Estimates, from a fitted model

Columns: ML-estimated elastic constant C12 [GPa]; ML-estimated enthalpy of formation from the elements [eV/atom]; ML-estimated thermal conductivity [W/(m K)]
Nb-Mo compound Nb0.7Mo0.3 [Im-3m, no. 229]: 140 -0.09 65
Pd0.8Pt0.2: 190 -0.02 61
SrN2Ga6: 42 -0.34 15.6
RbBaF3: 22 -3.64 1.89
Ti3N1.19O0.1 [R-3m, no. 166]: 120 -1.29 14.0
Ag-Au compound Ag0.99Au0.01: 90 0.00 418
Mo3Sb5.4Te1.6: 73 -0.17 4.01
Ni2ScSb2C: 90 -0.41 11.8
silver hydride AgH: 61 0.19 3.47
Co12Y6CO4: 100 -1.03 2.93
Mn-Sn-Al-Cu compound MnSn0.15Al0.85Cu2: 90 -0.16 34.4
Fe3CuSi2Pt3 [P-62m, no. 189]: 160 -0.42 7.9
Mg2Ir: 80 -0.36 54
Te0.939P0.0071As0.0819O1.972: 34 -1.15 1.84
Ag0.95Au0.05: 90 0.00 327
ZnK2Te2F12: 13 -2.48 0.75
potassium cesium boride K0.4Cs0.6B5.67: 37 -0.15 29.1
Co-Ni compound Co0.7Ni0.3: 160 -0.03 124
Ta-Ti compound Ta0.08Ti0.92: 80 -0.01 12.5
Ti-V compound Ti0.49V0.51: 100 -0.02 19.5
I0.92Br0.08: 6.8 -0.06 0.58
bismuth antimonide Bi0.87Sb0.13: 25 -0.01 8.6
lithium iron bromide LiFeBr4: 12 -1.05 1.59
hafnium yttrium oxide Hf0.8Y0.2O1.909: 110 -3.86 2.14